{"formula": "monoclinic Rb₂Ca₂US₆", "sg": "C2/m", "xc": "ML-r2SCAN+rVV10", "shear modulus of elasticity [GPa]": 16.6}